Machine-learning estimates for possibly hypothetical materials:

AuP3O9·3H2O (P-6, #174) was studied in ML-DFT-r2SCAN, where its hole effective mass mp* equals 9.1 mₑ.

GdPuMn2Y2O2 (P4mm, #99) was studied in ML-DFT-r2SCAN, where its formation energy equals -1.62 eV atom⁻¹.

Within ML-DFT-r2SCAN, W0.69Si0.08B0.23 glass (remark: a learned potential made the glass) is found to have a formation energy relative to the pure elements of 0.13 eV atom⁻¹.

Gd3MnAlS7 (P63, #173) was studied in ML-r2SCAN+rVV10, where its formation energy equals -1.96 eV atom⁻¹.

Within ML-r2SCAN+rVV10, a La (001)/α-MoB-structured MoB (110) stack (remark: this method failed a lab check) is found to have a separation work of 2.98 J/m2.

The neutral Cu vacancy in Cs10BiCu4Nb4SbTe20 (C2, #5) (under copper-rich conditions) was studied in ML-DFT-r2SCAN, where its defect formation energy equals 1.09 eV.

Within ML-r2SCAN+rVV10, amorphous Lu54Hf46 oxide (remark: a learned potential made the glass) is found to have a modulus of elasticity in tension of 133 GPa.

Within ML-DFT-r2SCAN, the (001) facet of Ag2CrVO2F6 (P-1, #2) is found to have an ionization energy of 5.80 eV.

GeNb4Se8 (P63mc, #186) was studied in ML-DFT-r2SCAN, where its bulk resistivity at room temperature equals 173 uOhm cm.

Zr8Hf (I4/mmm, #139) was studied in ML-DFT-r2SCAN, where its formation energy equals 0.09 eV atom⁻¹.

AlGe2P (R3m) was studied in ML-DFT-r2SCAN, where its incompressibility equals 79 GPa.

amorphous As70Sr27Ti3 oxide was studied in ML-DFT-r2SCAN (remark: a learned potential made the glass), where its energy of formation (E_form) equals -2.23 eV atom⁻¹.